Surrogate-model predictions

[ML-HSE06] bixbyite Y2O3, Si_Y-Fe_Y complex (remark: shallow levels aren't counted): ε(3+/2+) − E_v = 0.39 eV
[ML-HSE06] wurtzite BeO in P63mc, P on O's site next to Ti on Be's site (remark: shallow levels aren't counted): ε(5+/4+) − E_v = 0.28 eV
[surrogate HSE06] diamond cubic Si in Fd-3m, cubic, Co_i-V_Si complex (remark: shallow levels aren't counted): ε(-/2-) − E_v = 1.11 eV
[surrogate HSE06] monoclinic Ga2O3, Se_O-Al_Ga complex (remark: shallow levels aren't counted): ε(2+/0) − E_v = 1.47 eV
[ML-estimated HSE06] monoclinic HfO2, Nb_Hf-Li_Hf complex (remark: shallow levels aren't counted): ε(3-/4-) − E_v = 5.29 eV
[ML-HSE06] monoclinic ZrO2 in P2_1/c, monoclinic, Fe_i-Ca_Zr complex (remark: shallow levels aren't counted): ε(-/2-) − E_v = 4.2 eV
[ML-HSE06] zinc-blende BN, Cu_i-Br_N complex (remark: shallow levels aren't counted): ε(0/-) − E_v = 5.51 eV
[ML-predicted HSE06] rutile GeO2 in P4_2/mnm, tetragonal, B_Ge-As_Ge complex (remark: shallow levels aren't counted): ε(+/0) − E_v = 0.27 eV
[surrogate HSE06] C in Fd-3m, Si on C's site next to interstitial C (remark: shallow levels aren't counted): ε(0/-) − E_v = 3.33 eV
[ML-estimated HSE06] bixbyite In2O3, V_In-Zn_In complex (remark: shallow levels aren't counted): ε(2+/+) − E_v = 0.48 eV
[surrogate HSE06] wurtzite GaN in P63mc, Mo on Ga's site next to S on N's site (remark: shallow levels aren't counted): ε(2+/+) − E_v = 1.79 eV
[estimated HSE06] anatase TiO2 in I4_1/amd, tetragonal, Ge_Ti-Ga_Ti complex (remark: shallow levels aren't counted): ε(0/-) − E_v = 0.77 eV
[ML-HSE06] zircon (ZrSiO4), Na_Zr-Mg_Si complex (remark: shallow levels aren't counted): ε(+/0) − E_v = 0.47 eV
[ML-predicted HSE06] α-quartz SiO2, P_O-C_O complex (remark: shallow levels aren't counted): ε(+/0) − E_v = 3.53 eV
[ML-estimated HSE06] zircon-type HfSiO4, Co_i-Al_Si complex (remark: shallow levels aren't counted): ε(-/2-) − E_v = 6.48 eV
[surrogate HSE06] 4H-SiC in P63mc, Be on C's site next to interstitial N (remark: shallow levels aren't counted): ε(3+/+) − E_v = 0.42 eV